Surrogate-model predictions

With ML-estimated r2SCAN+rVV10, we obtain for the Ta3B2(111) [P4/mbm]/Sr2Sn(001) [Pnma] interface (remark: this method failed a lab check: work of separation) a work of separation of 1.81 J/m².

With ML-estimated r2SCAN+rVV10, we obtain for the YCrO3(110) [Pnma]/La2O3(0001) [P-3m1] interface a work of separation of 1.51 J/m².

Calculations on the SrPd2(100) [Fd-3m]/CaGa2As2(10-14) [R-3m] interface with ML-estimated r2SCAN+rVV10 (remark: this method failed a lab check: work of separation) yield a work of separation of 1.56 J/m².

Calculations on Rh(111) on MgF2(110) (rutile structure) with ML-estimated r2SCAN+rVV10 (remark: this method failed a lab check: a work of adhesion's change between two substrates) yield a work of separation of 0.6 J/m².